Values estimated by a neural network for possibly hypothetical materials (not first-principles results)

Compound; Space group; System; Theory; Result
Ra2Ta9AlO7; I4/mmm; (001) surface; ML-BEEF-vdW, on RPBE's structures; O adsorption energy (BEEF-vdW) -0.86 eV
tetragonal Ho2Ni2Pb; P4/mbm; (401) face; ML-RPBE; ΔE_N (RPBE) -0.74 eV
ThMg3S5; Cm; (001) surface; an ML model of the study of adsorption in HSE06+D4 (starting from r2SCAN's structures); H adsorption energy (HSE06+D4) 1.01 eV
tetragonal YMgAl2; P4/mmm; (001) face; an ML model of the study of adsorption in HSE06+D4 (starting from r2SCAN's structures); adsorption energy E_ads of CO calculated using HSE06 with the D4 dispersion correction -1.89 eV
tetragonal SrSm2FeTe5; I4/mcm; (112) face; ML-RPBE; ΔE_O (RPBE) -0.10 eV
orthorhombic Gd2Pd2Al; Immm; (112) face; an ML model of the study of adsorption in HSE06 (starting from r2SCAN's structures); energy of fluorine adsorption with the Heyd–Scuseria–Ernzerhof (HSE06) functional -2.35 eV
orthorhombic TaTi11In3Pt42Pb7; Pbam; (010) face; ML-RPBE; DFT-RPBE CO adsorption energy -0.36 eV
tetragonal InCu; P4/nmm; (100) face; ML-RPBE; ΔE_O (RPBE) 0.78 eV